ML estimates for materials that may not exist (not calculations):

Formula	Symmetry	Method	Result
K₃VO₃Se	P2₁/m	ML-r2SCAN shifted to the HSE06 gap	direct-transition absorption coefficient α(589 nm) 0.0 per μm
Ru₅Ag₄In	P4mm	ML-r2SCAN	E_coh with spin-orbit coupling 4.26 eV atom⁻¹
NiHfF6	P-1	ML-r2SCAN+U	longitudinal sound velocity 3.08 km/s
AgBeV(PO₄)₂Cl₂	P1	ML-r2SCAN+U	separation of the two highest valence bands in the VBM spin channel 0.059 eV